Mn₂NBr (space group R-3m) by ML-r²SCAN => estimated gap slope with log volume 2.09 eV
NiInNb2O8 (space group Cmmm) by ML-r2SCAN+U => estimated gap slope with log volume -3.64 eV
Cr₄SnS₈ (chromium tin sulfide) (space group F-43m) by ML-r²SCAN => estimated gap slope with log volume 0.04 eV
K8SnSb4 (space group Fd-3m) by ML-r2SCAN+rVV10 => estimated gap slope with log volume -0.73 eV
Al₄O₃F₉ (space group P1) by ML-r2SCAN+U => estimated gap slope with log volume -1.74 eV
ErSF (space group P4/nmm) by ML-r²SCAN (remark: 4f levels left out) => estimated gap slope with log volume 2.90 eV
ScIrO₄ (scandium iridium oxide) (space group P2₁/c) by ML-r²SCAN => estimated gap slope with log volume 0.89 eV
MnTaO4 (space group Cmcm) by ML-r2SCAN+U => estimated gap slope with log volume 2.82 eV
Bi₂MnF₈ (bismuth manganese fluoride) (space group C2/m) by ML-r2SCAN+U => estimated gap slope with log volume -0.05 eV
LaAgO₂ (lanthanum silver oxide) (space group R-3m) by ML-r²SCAN => estimated gap slope with log volume -0.97 eV
RbNbV₂O₈ (rubidium niobium vanadium oxide) (space group Pnma) by ML-r²SCAN => estimated gap slope with log volume -0.96 eV